compound & space group & case & theory & formation energy E$_{f}$ [eV] \\
\hline
Sn$_{2}$CaSbTe$_{2}$ & C2/m & Vac$_{\mathrm{Te}}$ (q = 0) defect, Te-rich & ML-r2SCAN+rVV10 & 2.00 \\
Mg$_{2}$Ge & P2$_{1}$3 & Vac$_{\mathrm{Mg}}$ (q = 0) defect, Mg-rich & ML-r2SCAN & 1.11 \\
Mg$_{10}$HfYB$_{6}$N$_{15}$ & P3$_{1}$12 & Vac$_{\mathrm{N}}$ (q = 0) defect, N-rich & ML-r2SCAN & 4.03 \\
Al24Zn3Fe20Pd9 & Cmmm & neutral Zn vacancy, Zn-rich & ML-r2SCAN & 0.68 \\
CrTi$_{2}$Si$_{6}$ & P6$_{2}$22 & Vac$_{\mathrm{Cr}}$ (q = 0) defect, Cr-rich & ML-r2SCAN & 2.35 \\
Ho(SO3)Cl & Pnma & neutral O vacancy, O-rich & ML-r2SCAN & 3.81 \\
Pd6Ir3Pt & R3 & neutral Ir vacancy, Ir-rich & ML-r2SCAN & 0.78 \\
Fe$_{2}$BaS$_{4}$ & Cccm & Vac$_{\mathrm{Fe}}$ (q = 0) defect, Fe-rich & ML-r2SCAN & 3.35 \\
Mg$_{2}$Si$_{5}$Ru$_{3}$Rh & Cmm2 & Vac$_{\mathrm{Mg}}$ (q = 0) defect, Mg-rich & ML-r2SCAN & 1.90 \\
ZrLu$_{2}$CaTe$_{6}$ & C2/m & Vac$_{\mathrm{Zr}}$ (q = 0) defect, Zr-rich & ML-r2SCAN+rVV10 & 5.52 \\
Nb$_{14}$Hf$_{4}$N$_{15}$ & P$\bar{6}$m2 & Vac$_{\mathrm{N}}$ (q = 0) defect, N-rich & ML-r2SCAN & 1.87 \\
Mo$_{6}$Mn$_{4}$O$_{15}$ & Fmm2 & Vac$_{\mathrm{O}}$ (q = 0) defect, O-rich & ML-r2SCAN & 4.54 \\
CdCu$_{2}$GeTe$_{2}$S$_{2}$ & Pmn2$_{1}$ & Vac$_{\mathrm{S}}$ (q = 0) defect, S-rich & ML-r2SCAN & 2.08 \\
PdTi$_{2}$Se$_{7}$ & C2/m & Vac$_{\mathrm{Se}}$ (q = 0) defect, Se-rich & ML-r2SCAN+rVV10 & 0.53 \\
K$_{4}$Rb$_{3}$O$_{2}$I$_{3}$ & Immm & Vac$_{\mathrm{O}}$ (q = 0) defect, O-rich & ML-r2SCAN & 3.44 \\
In3La4 & C2/m & neutral In vacancy, In-rich & ML-r2SCAN & 1.70 \\